To the reader: each result here is what a machine-learned model estimates the named functional would give, not a calculation or measurement. Some random noise has been added.

Property: neutral binding energy (referenced to the two isolated neutral defects, positive if pairing is favoured); system: the C_i defect next to the Bi_Ge substitutional defect in SiGe, ordered as zinc blende (the real alloy is random); ML-estimated HSE06 value: 0.9 eV.
Applied to La occupying one Ge site and Fe at an interstitial site side by side in germanium, ML-estimated HSE06 gives the pair dissociation energy (energy needed to split the neutral pair into isolated neutral defects) as 2.3 eV.
Property: pair binding energy (energy of the isolated neutral defects minus that of the neutral pair); system: an interstitial Ni atom with Pt on a host lattice site as its nearest neighbour in Ge (Fd-3m); ML-estimated HSE06 value: about 1.86 eV.
The ML-estimated HSE06 defect-pair binding energy for the Ca_Si substitutional defect next to Y on the Ge sublattice in SiGe, ordered as zinc blende (the real alloy is random) (remark: all defects neutral) is about 2.5 eV.
The value we adopt for the ML-estimated HSE06 pair stabilization energy (energy saved by combining two neutral defects into a neutral complex) of the nearest-neighbour pair of the Cr-on-Si substitution and one In atom in place of a host Si atom in SiGe, ordered as zinc blende (the real alloy is random) is 0.6 eV.
Using ML-estimated HSE06, we find that the neutral-state binding energy for one F atom in place of a host Si atom adjacent to Te substituting for Si in Si (Fd-3m) is 2.29 eV.
The ML-estimated HSE06 value of the pair binding energy for substitutional H on the Si site next to one Ba atom in place of a host Si atom in silicon (remark: all defects neutral) is 3.44 eV.
